Within ML-DFT-r2SCAN, amorphous SiO2/HfO2 with an oxide layer of 50% Al and 50% Ge (remark: a learned potential made the glass; this method failed a lab check; the HfO2 is largely crystalline) is found to have a threshold voltage shift of 0.12 V. CuTiSe2 (Pmna) was studied in ML-r2SCAN+rVV10, where its ħω_p equals 1.2 eV. Within ML-HSE06+SOC, the interface of In0.75Al0.1875Ga0.0625As with Hg0.1875Zn0.0625Cd0.3125Mg0.4375S0.75Se0.25 on a (001) InP substrate (remark: this method failed a lab check) is found to have a valence-band offset (first layer minus the second layer) of 1.3 eV. Within ML-r2SCAN+rVV10, Tl12Ag8I5Br15 (P2_1) is found to have an effective mass of a hole (m*h) of 1.6 m_e. TiO(CO3) (Pnma) (at 300 K) was studied in ML-DFT-r2SCAN, where its phonon thermal conductivity of the isotopically pure crystal equals 4 W/(m·K). Within ML-DFT-r2SCAN, amorphous Ta0.47Bi0.39Hf0.14O2.04 (remark: a learned potential made the glass) is found to have a static relative permittivity εr of 24. Within ML-r2SCAN+rVV10, amorphous Al60Bi23Ti17 oxide (remark: a learned potential made the glass) is found to have a mass density of 5.0 g/cm^3. amorphous As21Sb18Se61 was studied in ML-r2SCAN+rVV10 (remark: a learned potential made the glass), where its energy of formation ΔEf equals -0.1 eV/atom. SrZn2Ga (Pnma) was studied in ML-DFT-r2SCAN, where its ΔEf equals -0.3 eV/atom. Fe on In's site in In2AlCrS6 (P-4m2) was studied in ML-DFT-HSE06 (remark: further charges may be stable), where its acceptor ionization energy (0/1−) equals 1.1 eV. Within ML-r2SCAN+rVV10, a KNiF3 (110)/LaP (100) stack (remark: this method failed a lab check) is found to have an interfacial work of separation of 0.9 J m-2. Within ML-r2SCAN+rVV10, Cs2SiTe4 (Pbcm) is found to have an electron effective mass of 0.9 m_e. BaHgGeTe4 (P-1) was studied in ML-r2SCAN+rVV10 (remark: without LO-TO splitting), where its ω_max(Γ) equals 233 1/cm. Within ML-r2SCAN+rVV10, single-layer BiOI on a PdTe2 electrode is found to have a work of separation without relaxation of 0.2 J m-2. Within ML-DFT-r2SCAN, the (0001) surface plane of Sr2BeSi (R3m) is found to have a surface formation energy of 0.4 J m-2. Within ML-DFT-r2SCAN, crystalline CdHf on an a-ZrO2 substrate (remark: a learned potential made the glass) is found to have an ideal work of separation with unrelaxed surfaces of 3.3 J m-2.